# Properties predicted by machine learning for possibly hypothetical materials (not calculations)

- (111) SnHf2S surface (space group No. 63): ML-r²SCAN surface formation energy 1.0 J/m2
- junction between ZnSe1−xTex (x = 0.8125) and CdS1−xTex (x = 0.3125), pseudomorphic on GaAs0.8125P0.1875(001): ML-HSE06 + spin-orbit coupling (remark: this method failed a lab check) VBO (first layer − the second layer) 0.6 eV